Surrogate-model predictions

Task: estimate the ML-DFT-r2SCAN result for Mn2Au3Zn in #164.
Answer: average phonon wavenumber 112 1/cm

Task: estimate the ML-r²SCAN shifted to the HSE06 gap result for KMg2Nb3O10 in #60.
Answer: η_max of an ideal 0.5 μm thick solar cell (direct transitions only) 0.1 %

Task: estimate the ML-DFT-r2SCAN result for LaMn3AlAs4 in Pmm2.
Answer: magnetic energy difference ΔE = E_other − EFM (lowest-energy other order) -246 meV per magnetic atom

Q: What does ML-r²SCAN+rVV10 give for Pb3PSe4Br in #186?
A: The specific isochoric heat capacity cv at T = 298 K is 0.204 J/(g K).

Task: estimate the ML-r²SCAN+rVV10 result for K4Zn2SeS3 in #42.
Answer: conduction-band effective mass along c 0.33 m₀

Task: estimate the ML-r²SCAN+rVV10 shifted to the HSE06 gap result for C14H12MnNb2O10 in P-1.
Answer: birefringence at a wavelength of 589 nm 0.225

Task: estimate the ML-DFT-r2SCAN result for Ag2Sb in #63.
Answer: ε″ (interband, 1.25 eV) 26.8

Q: What does ML-DFT-r2SCAN give for Gd9PaMoAu15S4O36 in P-1?
A: The μ0M is 0.176 T.